Q: What does ML-DFT (r2SCAN) give for the (110) face of Ir1 N1 V3 (Pm$\bar{3}$m)?
A: The E$_{surf}$ is 2.80 J m-2.

Q: What does ML-r2SCAN with hybrid band edges give for the interface between a-BeO and GaSb (remark: a learned potential made the glass; this method failed a lab check)?
A: The CBO (BeO − GaSb) is 3.73 eV.

Task: estimate the ML-r2SCAN+rVV10 with HSE06 band edges result for rock-salt LiF(100) grown on rhombohedral RbHoSe$_2$(10$\bar{1}$4) (remark: 4f levels left out).
Answer: VBO (LiF − RbHoSe$_2$) -5.35 eV

Q: What does ML-r2SCAN+rVV10 with HSE06 band edges give for orthorhombic Sb$_2$Se$_3$(100) covered by hexagonal ZrB$_2$(10$\bar{1}$1) (remark: this method failed a lab check)?
A: The electron Schottky barrier is 0.52 eV.